Task: estimate the ML-r²SCAN+rVV10 with HSE06 band edges result for trigonal SnS₂ (0001) covered by β′-TaRu (101) (remark: this method failed a lab check).
Answer: n-SBH 0.72 eV

Task: estimate the ML-r²SCAN+rVV10 with HSE06 band edges result for trigonal SiO₂ (101̄0) covered by fcc Ag (111) (remark: this method failed a lab check).
Answer: n-SBH 3.96 eV

Task: estimate the ML-r²SCAN+rVV10 with HSE06 band edges result for hexagonal MgTe (112̄0) covered by AuCu3-type TmIn₃ (100) (remark: this method failed a lab check; 4f levels left out).
Answer: n-SBH 1.08 eV

Task: estimate the ML-r²SCAN+rVV10 with HSE06 band edges result for hexagonal ZnO (112̄0) covered by hexagonal Zr (0001) (remark: this method failed a lab check).
Answer: n-SBH -0.10 eV

Q: What does ML-r²SCAN+rVV10 with HSE06 band edges give for orthorhombic SrHfO₃ (010) covered by cubic YH₂ (111) (remark: this method failed a lab check)?
A: The n-SBH is 1.16 eV.

Task: estimate the ML-r²SCAN+rVV10 with HSE06 band edges result for cubic SrSe (100) covered by monoclinic Nb₆C₅ (111̄) (remark: this method failed a lab check).
Answer: n-SBH 0.56 eV

Task: estimate the ML-r²SCAN+rVV10 with HSE06 band edges result for Fm-3m YSe(100) on F-43m InSb(110) (remark: this method failed a lab check).
Answer: n-SBH -0.09 eV

Q: What does ML-r²SCAN+rVV10 with HSE06 band edges give for cubic CaS (100) covered by monoclinic Sr₂Ru₃O₁₀ (101̄) (remark: this method failed a lab check)?
A: The n-SBH is 2.65 eV.

Q: What does ML-r²SCAN+rVV10 with HSE06 band edges give for Fm-3m LaMg3(110) on P63/mmc InSe(0001) (remark: this method failed a lab check)?
A: The n-SBH is 0.51 eV.

Q: What does ML-r²SCAN+rVV10 with HSE06 band edges give for Pm-3m SrMg(100) on I4/mmm Ba3In2O6(001) (remark: this method failed a lab check)?
A: The n-SBH is -0.43 eV.

Q: What does ML-r²SCAN+rVV10 with HSE06 band edges give for orthorhombic Bi₂O₂S (021) covered by monoclinic NbSb₂ (001) (remark: this method failed a lab check)?
A: The n-SBH is -0.49 eV.

Q: What does ML-r²SCAN+rVV10 with HSE06 band edges give for tetragonal SnO (001) covered by tetragonal Ta₂B (101) (remark: this method failed a lab check)?
A: The n-SBH is -0.09 eV.

Q: What does ML-r²SCAN+rVV10 with HSE06 band edges give for hexagonal BaAgP (112̄0) covered by tetragonal MnAl (201), coincidence cell 4 (remark: this method failed a lab check)?
A: The n-SBH is 0.22 eV.

Task: estimate the ML-r²SCAN+rVV10 with HSE06 band edges result for orthorhombic PbO (100) covered by bcc Nb (111) (remark: this method failed a lab check).
Answer: n-SBH 0.31 eV

Q: What does ML-r²SCAN+rVV10 with HSE06 band edges give for P63/mmc NiSb(0001) on P63/mmc Zr2N2S(0001) (remark: this method failed a lab check)?
A: The n-SBH is 0.01 eV.

Q: What does ML-r²SCAN+rVV10 with HSE06 band edges give for orthorhombic GeAsSe (001) covered by bcc Na (100) (remark: this method failed a lab check)?
A: The n-SBH is 0.80 eV.